Estimates, from a fitted model

Table. ML-estimated volume per atom [Å³].
intermetallic Yb2Ni2Mg, 20.4
AgCa4BO6, 13.28
chromium niobium oxide Cr2NbO2, 11.56
RbHf2P3O12, 14.40
rubidium sodium yttrium bromide Rb2NaYBr6, 35.0
intermetallic VGa3, 15.07
Co7BCl3O7, 13.25
Ga2Zn3Ge3O12 (No. 230), 10.51